I4/mmm Bi2O2Te(112) on Pbcm PbO(100) by ML-r2SCAN+rVV10 with HSE06 band edges -> conduction band offset ΔE<sub>c</sub> (positive if lower in PbO) -1.50 eV
Ba<sub>2</sub>PCl(0001)/hexagonal ZnS(10-10) [4H polytype] interface by ML-r2SCAN+rVV10 with HSE06 band edges -> conduction band offset ΔE<sub>c</sub> (positive if lower in ZnS) 0.27 eV